Estimates, from a fitted model

Columns: ML-estimated refractive index; ML-estimated thermal conductivity [W m⁻¹ K⁻¹]
Na10Sb3HO10 = 1.75 1.60
B2BaO6Pt = 1.96 4.58
GaHO = 1.80 4.70
Na2BiH4ClSe4 = 2.33 0.62
Ba3Cr2(SiO4)3 = 1.83 2.88
Ca2BiTiRu2O9F = 2.43 1.45
EuPrO3 = 2.11 3.49
GaO (gallium monoxide) = 2.01 20.1
ReCa2Cl8 = 1.75 1.05
Pt3MoMgO10 = 2.80 8.0
Ag0.95Cu0.05Cl = 2.02 0.56
CaBr2(H2O)2 = 1.68 1.45
MnGaRbO4 = 1.90 2.30
Pb2CuMnSr2O6 = 2.43 1.41
TbRb3Cl6 = 1.55 0.86
TlTaI4O = 2.80 0.444